Estimated by a model fitted to DFT

{"formula": "cubic Cu3Au(110)/columbite CaNb2O6(100) interface", "xc": "ML-r²SCAN+rVV10", "remark": "this method failed a lab check: work of separation", "work of separation [J/m²]": 0.47}
{"formula": "cubic ZrRu(110)/tetragonal ZrAl3(101) interface", "xc": "ML-r²SCAN+rVV10", "work of separation [J/m²]": 3.43}